Q: What does ML-r2SCAN meta-GGA give for a dilute Hf solute in Au in I41/amd?
A: The solution energy E_sol (elemental solute reference) is -1.8 eV.

Task: estimate the ML-r2SCAN meta-GGA result for a dilute Co solute in Sn in I41/amd.
Answer: solution energy E_sol (elemental solute reference) 1.3 eV

Task: estimate the ML-r2SCAN meta-GGA result for a dilute solid solution of magnesium in alpha-Al.
Answer: solution energy E_sol (elemental solute reference) 0.3 eV

Task: estimate the ML-r2SCAN meta-GGA result for a dilute solid solution of tantalum in Cu in Fm-3m.
Answer: solution energy E_sol (elemental solute reference) 1.4 eV